| formula | functional | remark | result |
|---|---|---|---|
| Cr(110)–BiOBr monolayer interface | ML-r2SCAN+rVV10 with HSE06 band edges | this method failed a lab check | electron barrier -0.58 eV |
| NbCo deposited on a-HfSiO<sub>4</sub> | ML-r2SCAN | a learned potential made the glass | unrelaxed work of separation 1.87 J/m² |